Estimates, from a fitted model

Columns: ML-estimated shear modulus [gigapascals]; ML-estimated highest phonon frequency [cm-1]
Rb0.95K0.05I, 5.1 87
Pr2Ti2O7, 80 770
Cs0.4H1.6SrV2O6Br2 (Cmm2), 16 2000
Sr0.92As4.96Sn7.04Ni4, 44 230
Zr3Si0.21Ge0.79C2 (P63/mmc), 120 620
Cd2Ge, 26 140
ScV2C, 79 620
Fe2.75Te0.25O4, 58 690
selenium hexafluoride (Pnma), 4.3 840
Ti2Al5, 90 370
KCoC2 (P42/mmc), 20 1700
Cu1.79Zn0.21O, 16 630
dinickel nitride (Pnnm), 67 630
NbC0.1928Co0.7712, 90 550
BPV2, 150 680
Ti5.76Zr0.24AlGaN4, 120 600
PrAl2C2, 110 660
Al4Sb, 30 330
In3Co8, 47 250
GdRh3C0.16B0.84, 70 530
Gd0.3Sr0.7, 7.9 110
BaNa2Co2Si2, 19 440
KPbF3, 13 350
YGeS, 49 290